Estimates from a network trained on simulations (not first-principles results):

Calculations on Ga7SiGeN7 (R3m) with ML-DFT (r2SCAN) yield a bulk modulus B of 167 GPa.
With ML-DFT (r2SCAN), we obtain for SrNi5Ga7 (Imm2) a bulk modulus B of 121 GPa.